At the ML-r2SCAN level, VAsGe (space group P4/nmm) shows a reflectance at the dip of 50.2 %. At the ML-r2SCAN+rVV10 level, a Re(0001) coating on Y-terminated aluminium diboride-type YB2(0001) (remark: this method failed a lab check) shows an angle of contact of 84 °. According to ML-r2SCAN, V5Rh4La (space group P4/mmm) has a slope of ln(magnetic moment) vs. ln(volume) of 3.77. According to ML-r2SCAN+U, RbNbOF3 (space group C2/m) has a zero-point energy of 48.5 meV/atom. At the ML-r2SCAN level, Mg2ZnCrGa2 (space group C2) shows a free-carrier plasma energy without interband screening of 2.96 eV. According to ML-r2SCAN, Ta21Mn3Mo8W8 (space group P2) has an imaginary part of the dielectric constant due to interband transitions at 2 eV of 22.8. According to ML-r2SCAN, InTi2CoIr (space group P1) has a density of states at the Fermi level of 0.470 per eV per atom. At the ML-r2SCAN+U level, LiSr(SeO4)F (space group P-1) shows a speed of sound (longitudinal) of 4.61 km s⁻¹.